amorphous Ga21Ge8Se71 | ML-r2SCAN+D3 (remark: a learned potential made the glass) | predicted gap without tail states: 1.49 eV
amorphous Sb45As26Se14Te15 | ML-HSE06 (remark: a learned potential made the glass) | predicted gap without tail states: 1.29 eV
amorphous 91.9GeO2–8.1Y2O3 (mol%) | ML-r2SCAN (remark: a learned potential made the glass) | predicted gap with tail states: 3.65 eV
amorphous Si9Ge5Se47Te39 | ML-HSE06 (remark: a learned potential made the glass) | predicted gap without tail states: 1.71 eV